Estimates for ideal, clean interfaces

{"compound": "C40 NbGe2(10-11) on a hexagonal NiSb(10-10) substrate", "method": "estimated r2SCAN+rVV10", "work of separation [J/m²]": 1.93}
{"compound": "cubic YSe(100) on a tetragonal LaOF(101) substrate", "method": "estimated r2SCAN+rVV10", "remark": "this method failed a lab check: work of separation", "work of separation [J/m²]": 0.9}
{"compound": "P-6m2 TaN(10-10) on P-3m1 Sc2C(0001)", "method": "estimated r2SCAN+rVV10", "work of separation [J/m²]": 3.84}
{"compound": "C15 YPt2(110) on a rhombohedral Sr3P2O8(01-12) substrate", "method": "estimated r2SCAN+rVV10", "remark": "this method failed a lab check: work of separation", "work of separation [J/m²]": 1.41}
{"compound": "cuprite Cu2O(111) on a hexagonal AlN(0001)B substrate", "method": "estimated r2SCAN+rVV10", "work of separation [J/m²]": 3.9}
{"compound": "WC-type MoP(10-11) on a cubic NbRuSb(110) substrate", "method": "estimated r2SCAN+rVV10", "remark": "this method failed a lab check: work of separation", "work of separation [J/m²]": 3.25}
{"compound": "tetragonal MoSi2(101) on a chalcopyrite-type CuPN2(100) substrate", "method": "estimated r2SCAN+rVV10", "remark": "this method failed a lab check: work of separation", "work of separation [J/m²]": 2.92}
{"compound": "tetragonal W2B(101) on an orthorhombic PdSi(011) substrate", "method": "estimated r2SCAN+rVV10", "work of separation [J/m²]": 4.23}
{"compound": "Fd-3m HfW2(111) on Fd-3m LaRu2(111)", "method": "estimated r2SCAN+rVV10", "work of separation [J/m²]": 5.17}
{"compound": "orthorhombic YGe(001) on a B2 YAg(111) substrate", "method": "estimated r2SCAN+rVV10", "work of separation [J/m²]": 1.84}
{"compound": "hexagonal TiB2(0001) on a tetragonal SnO(001) substrate", "method": "estimated r2SCAN+rVV10", "remark": "this method failed a lab check: work of separation", "work of separation [J/m²]": 1.9}
{"compound": "P6/mmm ThIr5(10-10) on Pnma LaAsTe(001)", "method": "estimated r2SCAN+rVV10", "remark": "this method failed a lab check: work of separation", "work of separation [J/m²]": 2}
{"compound": "cubic CdF2(111) on a trigonal Tm2O2S(0001) substrate", "method": "estimated r2SCAN+rVV10", "work of separation [J/m²]": 1.62}
{"compound": "cubic FeCo(110) on an orthorhombic SrZrO3(001) substrate", "method": "estimated r2SCAN+rVV10", "remark": "this method failed a lab check: work of separation", "work of separation [J/m²]": 1.65}
{"compound": "hexagonal Zn(0001) on a tetragonal TiSb2(101) substrate", "method": "estimated r2SCAN+rVV10", "work of separation [J/m²]": 1.14}
{"compound": "L12 VRh3(110) on a cubic TiN(100) substrate", "method": "estimated r2SCAN+rVV10", "work of separation [J/m²]": 2.87}
{"compound": "orthorhombic VB(010) on a rutile IrO2(100) substrate", "method": "estimated r2SCAN+rVV10", "work of separation [J/m²]": 5.35}
{"compound": "cubic Pd3Sn(110) on a trigonal CaMg2As2(10-11) substrate", "method": "estimated r2SCAN+rVV10", "remark": "this method failed a lab check: work of separation", "work of separation [J/m²]": 1.83}
{"compound": "WC-type MoP(10-10) on a trigonal SrMg2As2(0001) substrate", "method": "estimated r2SCAN+rVV10", "remark": "this method failed a lab check: work of separation", "work of separation [J/m²]": 1.13}
{"compound": "P42/mmc PtS(110) on P21/m V2O5(001)", "method": "estimated r2SCAN+rVV10", "work of separation [J/m²]": 0.46}
{"compound": "orthorhombic YGe(001) on a tetragonal ZrO2(100) substrate", "method": "estimated r2SCAN+rVV10", "remark": "this method failed a lab check: work of separation", "work of separation [J/m²]": 1.77}
{"compound": "C2221 Y3TaO7(010) on I-4 ZnGa2S4(100)", "method": "estimated r2SCAN+rVV10", "work of separation [J/m²]": 0.98}
{"compound": "P63/mmc Co(0001) on P63/mmc Zr(10-11)", "method": "estimated r2SCAN+rVV10", "work of separation [J/m²]": 4.33}
{"compound": "trigonal Sc2C(0001) on a cubic LaZn(110) substrate", "method": "estimated r2SCAN+rVV10", "work of separation [J/m²]": 1.96}
{"compound": "cubic TbHg(100) on a cubic LaSn3(110) substrate", "method": "estimated r2SCAN+rVV10", "work of separation [J/m²]": 2.21}
{"compound": "tetragonal TaAs(103) on a rhombohedral GaBO3(10-11) substrate", "method": "estimated r2SCAN+rVV10", "remark": "this method failed a lab check: work of separation", "work of separation [J/m²]": 0.73}
{"compound": "orthorhombic YGe3(010) on a trigonal SiTe2(10-10) substrate", "method": "estimated r2SCAN+rVV10", "work of separation [J/m²]": 2.01}
{"compound": "Pm-3m TmTl(110) on I4/mcm Hf2Si(101)", "method": "estimated r2SCAN+rVV10", "work of separation [J/m²]": 2.47}
{"compound": "CsCl-type PrHg(110) on a tetragonal CuAlS2(103) substrate", "method": "estimated r2SCAN+rVV10", "remark": "this method failed a lab check: work of separation", "work of separation [J/m²]": 1.65}
{"compound": "TiSi2(010) [Fddd] on an orthorhombic RuB2(001) substrate", "method": "estimated r2SCAN+rVV10", "work of separation [J/m²]": 3.78}
{"compound": "cubic Fe(110) on a perovskite KMgH3(110) substrate", "method": "estimated r2SCAN+rVV10", "remark": "this method failed a lab check: work of separation", "work of separation [J/m²]": 1.79}
{"compound": "half-Heusler LiZnP(110) on a cubic NaBr(100) substrate", "method": "estimated r2SCAN+rVV10", "work of separation [J/m²]": 0.28}